δ-ZnCl2(010) grown on monoclinic HfSe3(001), coincidence cell 2; ML-r2SCAN+rVV10 with HSE06 band edges; Ev(ZnCl2) - Ev(HfSe3) -2.73 eV